| compound | symmetry | system | functional | remark | result |
|---|---|---|---|---|---|
| Si₅₁O₄₉ glass (ρ = 2.644 g/cm³) | - | - | ML-DFT (r2SCAN) | a learned potential made the glass | εs 9.9 |
| Al4SnGeSe8 | Cccm | (010) surface, from the bulk band edges | ML-hybrid DFT (HSE06) | - | IP 5.67 eV |
| 85.1PbO·14.9Ta₂O₅ glass | - | - | ML-r2SCAN with HSE06's shift | a learned potential made the glass; this method failed a lab check | predicted Tauc bandgap Eg 3.18 eV |
| tetragonal HfAsS | P4/nmm | - | ML-DFT (r2SCAN) | - | ΔEf -1.19 eV atom⁻¹ |
| tetragonal ordered BeTe₀.₆Se₀.₄ | I-4m2 | Li incorporated on the Be sublattice (Li_{Be}) | ML-r2SCAN with HSE06 band edges | further charges may be stable | (1-/0) CTL above the VBM 0.16 eV |
| In0.9375Ga0.0625As0.375P0.625/In0.6875Al0.3125As0.8125Sb0.1875 on GaSb(001) | - | - | ML-HSE06 with spin–orbit coupling | this method failed a lab check | CBO (In₀.₆₈₇₅Al₀.₃₁₂₅As₀.₈₁₂₅Sb₀.₁₈₇₅ − In₀.₉₃₇₅Ga₀.₀₆₂₅As₀.₃₇₅P₀.₆₂₅) 0.14 eV |
| tetragonal MnCa₄S₅ | I-4 | - | ML-r2SCAN+rVV10 | without LO-TO splitting | highest optical phonon frequency at Γ 295 cm^-1 |
| junction between LaAl₀.₂₅Sc₀.₇₅O₃ and PbZr₀.₅Sn₀.₅O₃, pseudomorphic on K₀.₅Na₀.₅NbO₃(001) | - | - | an ML model of a dielectric-dependent hybrid with spin–orbit coupling | this method failed a lab check | CBO (PbZr₀.₅Sn₀.₅O₃ − LaAl₀.₂₅Sc₀.₇₅O₃) -2.53 eV |